orthorhombic Al₅AuB₇ (Imm2) | ML-r²SCAN | plasma frequency: 5.03 eV